Machine-learning estimates, not calculations

estimated HSE06 hybrid DFT predicts that the Cd-Si pair (CdZr–SiZr) in HZO (#7) (long-range-ordered alloy) (remark: shallow levels aren't counted) has a trap depth Ec − Et (2-/4-) of 0.23 eV. estimated HSE06 hybrid DFT gives the Ca-C pair (Ca(Al)–Cᵢ) in aluminum nitride (remark: shallow levels aren't counted) a trap depth Ec − Et (2-/3-) of 1.13 eV. estimated HSE06 hybrid DFT gives the Cu-N pair (Cuᵢ–Nᵢ) in calcium fluoride (#225) (remark: shallow levels aren't counted) a trap depth Ec − Et (2+/1+) of 6.21 eV. ML-HSE06 hybrid DFT gives the Ca-Zn pair (CaAl–ZnAl) in sapphire (alumina) (remark: shallow levels aren't counted) a trap depth Ec − Et (1-/2-) of 6.26 eV. ML-predicted HSE06 hybrid DFT gives the Sr-Fe pair (Sr(Ge)–Feᵢ) in α-quartz germanium dioxide (#152) (remark: shallow levels aren't counted) a trap depth Ec − Et (1+/0) of 3.74 eV.